Machine-learning estimates, not calculations

When GaAs (110) [F-43m] grown on KDyS2 (10-14) [R-3m] is calculated with ML-predicted r2SCAN+rVV10, the work of interfacial separation is 0.53 J/m2.

We ran ML-predicted r2SCAN+rVV10 on Pmc21 InGaN2(100) [wurtzite (11-20)] on Pnma CaZrO3(010) and found that its work of interfacial separation is 2.55 J/m2.

We ran ML-predicted r2SCAN+rVV10 on Hf3Ge (110) [P42/n] grown on HfSiO4 (101) [I41/amd] (remark: this method failed a lab check: work of separation) and found that its work of interfacial separation is 2.29 J/m2.

We ran ML-predicted r2SCAN+rVV10 on YAg (100) [Pm-3m] grown on Ti3InN (111) [Pm-3m] and found that its work of interfacial separation is 2.9 J/m2.

When Cu3Sn (021) [Pmmn] grown on Cr (110) [Im-3m] is calculated with ML-predicted r2SCAN+rVV10, the work of interfacial separation is 3.32 J/m2.

We ran ML-predicted r2SCAN+rVV10 on RbHoO2 (10-14) [R-3m] grown on AgTcO4 (112) [I41/a] and found that its work of interfacial separation is 0.88 J/m2.

When Fm-3m NdN(100) on R-3m RbDyO2(0001) is calculated with ML-predicted r2SCAN+rVV10, the work of interfacial separation is 0.24 J/m2.

When NiSi2 (110) [Fm-3m] grown on Rh2P (100) [Fm-3m] is calculated with ML-predicted r2SCAN+rVV10, the work of interfacial separation is 4.45 J/m2.